Properties predicted by machine learning for known or invented materials

crystal; space group; method; remark; result
a-Ag–In–Te (13 at.% Ag, 11 at.% In and 76 at.% Te); -; ML-r2SCAN+rVV10; a learned potential made the glass; formation energy -0.03 eV per atom
CCl3F; Pnma; ML-r2SCAN+rVV10; -; electron effective mass m* 3.0 m_e
Ta2C (01−11) covered by Re (0001); -; ML-r2SCAN+rVV10; this method failed a lab check; work of separation 4.70 J m-2
film of NbCr2 on GaAs (001); -; ML-DFT-r2SCAN; -; interfacial energy γ 0.74 J m-2